Estimated by a model fitted to DFT

estimated HSE06 predicts that a Ni_i interstitial beside Ba on the B site in BN (F-43m) (remark: shallow levels aren't counted) has a location of ε(+2/+1) above the valence band edge of 0.41 eV.

ML-predicted HSE06 gives S on O's site next to interstitial C in rutile GeO2 (remark: shallow levels aren't counted) a +4/+2 thermodynamic level (from VBM) of 1.44 eV.

ML-predicted HSE06 predicts that a nearest-neighbor pair of a Be interstitial and substitutional Hf on the Zr sublattice in monoclinic ZrO2 has a binding energy for all-neutral constituents of 0.05 eV.

ML-estimated r2SCAN gives Se in interstitial configuration, q = +2 in LiTaO3 (R3c) (rhombohedral) a hopping barrier for long-range diffusion of 1.3 eV.